| formula | symmetry | theory | θ_D [K] |
|---|---|---|---|
| Ti4WGe3 | I4/mcm, No. 140 | ML-r2SCAN meta-GGA | 429 |
| C28H38Cl2Ag2N2P2PtS2 | P-1, No. 2 | ML-r2SCAN+rVV10 | 231 |
| Mn3Cu4Au8 | C2/m | ML-r2SCAN meta-GGA | 216 |
| CaZr4Se8 | R-3m | ML-r2SCAN meta-GGA | 264 |